ML estimates for real and hypothetical materials (not first-principles results):

ML-HSE06 predicts that Fr2LiPbF6 (Fm-3m) has an estimated band gap of 0.60 eV.

ML-r2SCAN with HSE06 band edges gives aluminum-site lithium (Li_Al) in Tl3Al7S12 (P21) (remark: further charges may be stable) a (0/1-) CTL above the VBM of 0.91 eV.

ML-r2SCAN+rVV10 gives the pentatungsten trisilicide (101)–osmium(0001) interface (remark: this method failed a lab check) a W_sep of 5.05 J/m^2.

ML-HSE06 + spin-orbit coupling predicts that the Zn0.625Cd0.375Se/In0.625Ga0.375As heterojunction, pseudomorphic on InP(001) (remark: this method failed a lab check) has a conduction band discontinuity ΔEc (positive if higher in In0.625Ga0.375As) of -0.41 eV.

ML-r²SCAN gives BaSrCu4Te4 (P21/m) a modulus of elasticity in shear of 20.8 GPa.

ML-r²SCAN gives a dilute Ni solute in Mn (Im-3m) a solution energy E_sol (elemental solute reference) of -0.30 eV.

ML-r²SCAN predicts that the (10-10) surface plane of K3Sr2Al18In12 (P6/mmm) has a γ_surf of 0.56 J/m^2.

ML-GW (G0W0@r2SCAN) predicts that La2CoTiS5 (Pnnm) has an estimated band gap of 0.60 eV.

ML-G0W0 with spin-orbit coupling gives CsRb2LuNb2O8 (P-3) an estimated band gap of 6.99 eV.

ML-r²SCAN gives amorphous SiO2/HfO2 with a mixed-oxide dipole layer (75% Bi, 25% Sr) (remark: a learned potential made the glass; this method failed a lab check; the HfO2 is largely crystalline) a gate threshold voltage shift of -0.902 V.

ML-r2SCAN+rVV10 predicts that R-3 Mo3Te4(11-20) on I-42d AgGaTe2(103) (remark: this method failed a lab check) has a W_sep of 0.52 J/m^2.

ML-r2SCAN+rVV10 gives Si8H8BF2LiN2O4 (P21/m) a mh* of 2.08 m0.